Co$_4$Bi (0 1 5) surface (Immm) by ML-DFT (r2SCAN) → E$_{vac}$ − E$_F$ 4.21 eV
In$_2$Se$_5$ (C2/m) by ML-hybrid DFT (HSE06) → estimated energy band gap 1.54 eV
ordered BaLaAgSe$_{1.5}$S$_{1.5}$ (1 0 1) surface (I4) by ML-DFT (r2SCAN) → ionization potential 5.06 eV
bilayer BiTaS$_4$ by ML-r2SCAN+rVV10 (remark: this method failed a lab check) → work of adhesion 0.281 J/m²